Machine-learning estimates, not calculations

{"compound": "cubic Ca3SnO(100)/cubic barium selenide (100) interface", "method": "ML-estimated r²SCAN+rVV10", "W_sep [J/m²]": 0.7}
{"compound": "orthorhombic palladium monosilicide (111)/body-centered tetragonal indium(101) interface", "method": "ML-estimated r²SCAN+rVV10", "W_sep [J/m²]": 1.84}
{"compound": "rhombohedral SrSn2As2(0001)/cubic barium fluoride (110) interface", "method": "ML-estimated r²SCAN+rVV10", "remark": "this method failed a lab check: work of separation", "W_sep [J/m²]": 0.2}
{"compound": "I41/a SrZnF4(001) on F-43m SiGe(110)", "method": "ML-estimated r²SCAN+rVV10", "W_sep [J/m²]": 0.57}